{"compound": "C8H20Br4N2Pb", "space_group": "P21/c", "method": "ML-r2SCAN+rVV10 shifted to the HSE06 gap", "real refractive index (589 nm)": 1.9}
{"compound": "orthorhombic MnO4F2", "space_group": "Pca21, orthorhombic", "method": "ML-r2SCAN+rVV10 shifted to the HSE06 gap", "real refractive index (589 nm)": 2.1}